Estimates for ideal, clean interfaces

ML-r2SCAN+rVV10 run on Ti(0001) bonded to Li3PO4(010) (remark: this method failed a lab check: a work of adhesion's change between two substrates) finished: work of separation = 0.97 J m⁻²
ML-r2SCAN+rVV10 run on Ba3SnO(100) with a Li(110) overlayer finished: work of separation = 1.08 J m⁻²
ML-r2SCAN+rVV10 run on TaC(100) with an YPd3(110) overlayer finished: work of separation = 2.53 J m⁻²
ML-r2SCAN+rVV10 run on NbP(101) with a Zr3AlN(001) overlayer finished: work of separation = 4.75 J m⁻²